A fitted model's guesses for real and hypothetical materials

glassy AlTiOxNy (Al:Ti = 53:47, O:N = 50:50) was studied in ML-r²SCAN+rVV10 (remark: a learned potential made the glass), where its Young's modulus equals 170 GPa.
amorphous Si66N20Cr14 oxide was studied in ML-r²SCAN+rVV10 (remark: a learned potential made the glass), where its Young's modulus equals 59 GPa.
glassy AlYLaOxNy (Al:Y:La = 71:17:12, O:N = 45:55) was studied in ML-r²SCAN+rVV10 (remark: a learned potential made the glass), where its Young's modulus equals 148 GPa.
Within ML-r²SCAN+rVV10, amorphous In9Te23Se68 (remark: a learned potential made the glass) is found to have a Young's modulus of 17.8 GPa.
glassy TiAlYOxNy (Ti:Al:Y = 56:27:17, O:N = 75:25) was studied in ML-r²SCAN+rVV10 (remark: a learned potential made the glass), where its Young's modulus equals 144 GPa.
Within ML-r²SCAN+rVV10, glassy H₃₆O₁₇Si₁₆Zr₃₁ (ρ = 2.336 g/cm³) (remark: a learned potential made the glass) is found to have a Young's modulus of 127 GPa.
Within ML-r²SCAN+rVV10, amorphous Hf53Zr25Ta22 oxide (remark: a learned potential made the glass) is found to have a Young's modulus of 135 GPa.
Within ML-r²SCAN+rVV10, glassy P₀.₄₃In₀.₃₁Sn₀.₂₆O₂.₀₆ (remark: a learned potential made the glass) is found to have a Young's modulus of 77 GPa.